Estimates for ideal, clean interfaces

CrB-type tantalum monoboride (010) grown on monoclinic hafnium oxide (10-1) was studied in ML-predicted r2SCAN+rVV10 (remark: this method failed a lab check: work of separation), where its ideal work of separation equals 2.89 J/m^2.
Within ML-predicted r2SCAN+rVV10, hexagonal LaZn<sub>5</sub> (10-10) grown on trigonal MgAl<sub>2</sub>C<sub>2</sub> (10-11) (remark: this method failed a lab check: work of separation) is found to have an ideal work of separation of 1.81 J/m^2.